Approximate values from a learned model for known or invented materials (not calculations).

* Zr2Sr2Sn2C (space group I4/mmm): ML-r2SCAN meta-GGA reflectivity at 450 nm 41 %
* Zr2Ir3In2 (space group R-3m): ML-r2SCAN meta-GGA reflectivity at 450 nm 43 %